Surrogate-model predictions for known or invented materials:

N on O's site in La2O2(O2) (C2/m) was studied in an ML model of the study of a defect (r2SCAN, against HSE06's band edges) (remark: further charges may be stable), where its mid-gap defect formation energy in the most favourable chemical-potential limit equals 3.47 eV. Within ML-HSE06 with spin–orbit coupling, the interface of In0.875Al0.125As0.125P0.875 with In0.25Al0.75As, strained to GaP (001) (remark: this method failed a lab check) is found to have a conduction band step from In0.875Al0.125As0.125P0.875 to In0.25Al0.75As of -0.02 eV. the HgBiSbP8N10O9(10-1) surface (No. 14) (from the bulk band edges) was studied in ML-r²SCAN, where its VBM depth below vacuum equals 6.67 eV. the cubic Xe(110)/cubic ZrO2(111) heterointerface was studied in ML-r2SCAN+rVV10 with HSE06 band edges, where its valence band step from ZrO2 to Xe equals -0.20 eV. Within ML-r2SCAN+U, NaSrScF6 (P21/c) is found to have an estimated VBM–CBM gap of 7.42 eV. the thorium zirconium nitride ThZr2N4 (No. 63) was studied in ML-r²SCAN, where its G equals 117 GPa. Within ML-r2SCAN+rVV10, an ε-Ni3N(11-21)/cubic LaSn3(110) junction (remark: this method failed a lab check) is found to have a work of separation of 2.61 J m-2. indium(III) bromide (InBr3) (No. 12) was studied in ML-HSE06, where its high-frequency dielectric constant ε∞ equals 3.75. Within ML-r2SCAN+rVV10, a 3C-Ag(111)/tetragonal Ca4As2O(001) junction (remark: this method failed a lab check) is found to have a work of separation of 1.05 J m-2. the interface of Si0.1875Ge0.8125 with Si0.40625Ge0.59375, strained to Ge (110) was studied in ML-HSE06 with spin–orbit coupling (remark: this method failed a lab check), where its conduction band step from Si0.1875Ge0.8125 to Si0.40625Ge0.59375 equals -0.09 eV. Within ML-r2SCAN+rVV10 with HSE06 band edges, the trigonal Pr2O2S(0001)/hexagonal MoTe2(0001) heterointerface (remark: 4f levels left out) is found to have a valence band step from MoTe2 to Pr2O2S of -0.63 eV. Within ML-r2SCAN+rVV10, the niobium hafnium selenide Nb4Hf9Se26 (No. 190) is found to have a G of 21.8 GPa.